Surrogate-model predictions

KMgF3 (100) [Pm-3m] covered by CoPt (100) [P4/mmm] by ML-estimated r2SCAN+rVV10 (remark: this method failed a lab check: work of separation) -> work of separation 0.87 J m-2
IrO2 (110) [P42/mnm] covered by Cr3C2 (001) [Pnma] by ML-estimated r2SCAN+rVV10 -> work of separation 4.03 J m-2
Pm-3m TiRu(110) on P4/nmm ZrSiSe(001) by ML-estimated r2SCAN+rVV10 -> work of separation 1.96 J m-2
Pm-3m Sc3InN(111) on P21/m TaSe3(10-1) by ML-estimated r2SCAN+rVV10 -> work of separation 1.83 J m-2
CuAlO2 (11-20) [R-3m] covered by SmRh (111) [Pm-3m] by ML-estimated r2SCAN+rVV10 (remark: this method failed a lab check: work of separation) -> work of separation 2.08 J m-2
Ru (0001) [P63/mmc] covered by SrTl (110) [Pm-3m] by ML-estimated r2SCAN+rVV10 -> work of separation 2.55 J m-2
Ir4Si5 (001) [P21/m] covered by NiAl (110) [Pm-3m] by ML-estimated r2SCAN+rVV10 -> work of separation 3.11 J m-2
CuAl2 (110) [I4/mcm] covered by PrPt2 (111) [Fd-3m] by ML-estimated r2SCAN+rVV10 -> work of separation 3.15 J m-2
RuO2 (100) [P42/mnm] covered by MgPd (110) [Pm-3m] by ML-estimated r2SCAN+rVV10 -> work of separation 2.96 J m-2
ScGe2 (010) [Cmcm] covered by Ta2N (10-10) [P-31m] by ML-estimated r2SCAN+rVV10 -> work of separation 3.23 J m-2
Sr (0001) [P63/mmc] covered by NbGa3 (001) [I4/mmm] by ML-estimated r2SCAN+rVV10 -> work of separation 1.9 J m-2
PtSn (10-11) [P63/mmc] covered by Co (0001) [P63/mmc] by ML-estimated r2SCAN+rVV10 -> work of separation 3.2 J m-2
AlSb (110) [F-43m] covered by Pd2Ge (11-21) [P-62m] by ML-estimated r2SCAN+rVV10 (remark: this method failed a lab check: work of separation) -> work of separation 1.4 J m-2
Pm-3n V3Si(110) on Fm-3m CsH(100) by ML-estimated r2SCAN+rVV10 (remark: this method failed a lab check: work of separation) -> work of separation 1.02 J m-2
AgInS2 (110) [I-42d] covered by GaAs (110) [F-43m] by ML-estimated r2SCAN+rVV10 -> work of separation 1.38 J m-2
HfSi2 (101) (C49 type) covered by Cu3Au (111) by ML-estimated r2SCAN+rVV10 (remark: this method has passed no lab check, and failed one on pairs that react) -> work of separation 2.67 J m-2
P63/mmc MnAs(10-10) on Pm-3m PbTiO3(110) by ML-estimated r2SCAN+rVV10 (remark: this method failed a lab check: work of separation) -> work of separation 0.8 J m-2
AlAs (110) [F-43m] covered by GeO2 (10-10) [P3121] by ML-estimated r2SCAN+rVV10 -> work of separation 2.27 J m-2
Sn (100) [I41/amd] covered by CaAg (010) [Cmcm] by ML-estimated r2SCAN+rVV10 -> work of separation 1.39 J m-2
P-31c Ti6O(0001) on P-3m1 TiTe2(0001) by ML-estimated r2SCAN+rVV10 -> work of separation 2.13 J m-2
HfSe3 (001) [P21/m] covered by PrMg (111) [Pm-3m] by ML-estimated r2SCAN+rVV10 (remark: this method failed a lab check: work of separation) -> work of separation 2.33 J m-2
LaSF (001) [P4/nmm] covered by MgCu2 (110) [Fd-3m] by ML-estimated r2SCAN+rVV10 (remark: this method failed a lab check: work of separation) -> work of separation 1.28 J m-2
HfO2 (101) (tetragonal zirconia structure) covered by Co (0001) by ML-estimated r2SCAN+rVV10 (remark: this method failed a lab check: a work of adhesion's change between two substrates) -> work of separation 1.41 J m-2
NbRh3 (110) [Pm-3m] covered by ZrB2 (0001) [P6/mmm] by ML-estimated r2SCAN+rVV10 -> work of separation 5.63 J m-2